- triclinic BaZrH2Cl8 (space group P-1): ML-HSE06 estimated VBM–CBM gap 4.72 eV
- monoclinic K3Bi2ScSe6 (space group C2/m): ML-HSE06 estimated VBM–CBM gap 2.48 eV
- monoclinic AlGaSe2Cl2 (space group P2_1): ML-HSE06 estimated VBM–CBM gap 4.06 eV
- monoclinic LiTlSnSe2 (space group C2/m): ML-HSE06 estimated VBM–CBM gap 0.75 eV
- monoclinic CuGa11O12F12 (space group C2): ML-G0W0 with spin-orbit coupling estimated VBM–CBM gap 3.38 eV
- monoclinic Ca3O2Br2 (space group C2/m): ML-HSE06 estimated VBM–CBM gap 4.91 eV
- tetragonal Ni2SrP2 (space group P4_2/nmc): ML-HSE06 estimated VBM–CBM gap 0.00 eV
- rhombohedral TiV(AsO4)3 (space group R-3): ML-HSE06 estimated VBM–CBM gap 3.31 eV
- rhombohedral HgHfCl6 (space group R-3): ML-HSE06 estimated VBM–CBM gap 3.59 eV
- cubic Co5RhS8 (space group F-43m): ML-HSE06 estimated VBM–CBM gap 0.00 eV
- K3B6O10Br (space group R3m): ML-HSE06 estimated VBM–CBM gap 6.79 eV
- monoclinic CsK2Sr2NpS6 (space group C2/m): ML-HSE06 estimated VBM–CBM gap 1.87 eV
- triclinic Fr2MgMo4F26 (space group P1): ML-HSE06 estimated VBM–CBM gap 2.01 eV
- orthorhombic BaRhO3 (space group Aea2): ML-HSE06 estimated VBM–CBM gap 0.54 eV
- monoclinic MgCd2ZnS4 (space group C2): ML-HSE06 estimated VBM–CBM gap 2.88 eV
- orthorhombic BiInO3 (space group Pbam): ML-HSE06 estimated VBM–CBM gap 3.90 eV
- tetragonal LaInS2 (space group P4_2/mbc): ML-HSE06 estimated VBM–CBM gap 0.52 eV
- LiInSeS (space group C2/m): ML-HSE06 estimated VBM–CBM gap 2.59 eV
- monoclinic MgAlGaSiP2N2 (space group Pc): ML-HSE06 estimated VBM–CBM gap 3.08 eV
- Cl (space group P63/mmc): ML-HSE06 estimated VBM–CBM gap 3.31 eV
- orthorhombic KTlCrO4 (space group Cmcm): an ML model of an optimally tuned hybrid with spin-orbit coupling estimated VBM–CBM gap 4.03 eV
- rhombohedral LaLu(CN2)3 (space group R3c): ML-G0W0 with spin-orbit coupling estimated VBM–CBM gap 6.01 eV
- cubic Sc3Se3S (space group Pm-3m): ML-HSE06 estimated VBM–CBM gap 0.00 eV
- monoclinic Li2Ca6Mg3HfS12 (space group Cm): ML-DD-RSH-CAM with spin-orbit coupling estimated VBM–CBM gap 3.68 eV